Surrogate-model predictions

ML-estimated r2SCAN run on Al2O3 (R-3c), 0 state of mobile interstitial Cu, corundum finished: migration barrier = 1.45 eV